Estimates, from a fitted model

compound | ML-estimated bulk modulus [GPa]
Mn₅Ge₀.₈P₀.₂B₂ (No. 140) 160
Sr(HO)₂ 32
BaNaZn₂F₇ (No. 227) 63
NaCo(SiO₃)₂ 120
TiTl₂Ag₆O₁₈ 77
Mn₀.₀₆Al₁.₉₄O₃ 230
RbEuNi₄As₄ 48
NdHo15O24 150